Rough figures, taken from calculations and perturbed at random.

Applied to Mg(Al)–Si(Al) in alpha-Al2O3 (remark: some electrons of Mg_Al–Si_Al(-4) may be the host's own), approximate PBE0 gives the transition level above valence band (-2/-4) as 8.5 eV.
Using approximate HSE, we find that the transition level above valence band (+2/+1) for O(i) in monoclinic HfO2 is 0.63 eV.
This section concerns C on O's site next to interstitial H in HfZrO4 (Pc, an ordered alloy), whose transition level above valence band (+5/+3) in approximate PBE0 is about 2.8 eV.
Note that the approximate HSE transition level above valence band (+1/-2) for Al(Ti)–N(O) in anatase TiO2 (I4_1/amd) is about 2.3 eV.
The predicted transition level above valence band (-2/-3) for Li(Zn)–V(Zn) in sphalerite ZnSe (remark: Li_Zn–v_Zn can rearrange into a lower defect), using approximate HSE, is 1.56 eV.
